Estimates, from a fitted model

Take the ML-estimated band-gap energy of SiO1.8I0.2 to be 5.99 electron-volts.